Approximate values from a learned model for real and hypothetical materials (not simulated directly)

When Ba3Nb2O8 (space group C2/m) is calculated with ML-DFT (r2SCAN), the formation energy is -3.15 eV per atom. We ran ML-r²SCAN with hybrid band edges on amorphous P2Zr2O9 on InAs (remark: a learned potential made the glass; this method failed a lab check) and found that its barrier height for electrons going from InAs to P$_{2}$Zr$_{2}$O$_{9}$ is 3.99 eV.